# Neural-network predictions (not calculations)

[ML-r²SCAN] orthorhombic KN₇P₄ [Pnma]: hole mass = 2.27 m_e
[ML-r²SCAN] cubic F₆SrTe [Fm3̄m]: hole mass = 2.15 m_e
[ML-r2SCAN+rVV10] trigonal F₂HKMg [P3̄m1]: hole mass = 2.46 m_e
[ML-r²SCAN] monoclinic O₄SSe₃Ti₃Zr [P2₁/m]: hole mass = 0.63 m_e
[ML-r2SCAN+rVV10] monoclinic C₄H₇CdBrN₂OS₂ [P2₁/c]: hole mass = 4.3 m_e
[ML-r2SCAN+U] La2FeAsO6 [P4/mmm]: hole mass = 0.78 m_e
[ML-r²SCAN] monoclinic OsH₂CP₂O₆ [C2/m]: hole mass = 5.4 m_e
[ML-r²SCAN] BaScGe4N7 [P-31m]: hole mass = 1.63 m_e
[ML-r²SCAN] trigonal EuO₈PdPtTa [P3̄1c]: hole mass = 4.2 m_e
[ML-r²SCAN] monoclinic C₂Lu₄O₁₄Sc₂Zn [P2₁/c]: hole mass = 7.2 m_e
[ML-r²SCAN] SnAs2O7 [P-1]: hole mass = 8.8 m_e
[ML-r2SCAN+U] Cu3Cr2O7 [P-1]: hole mass = 3.4 m_e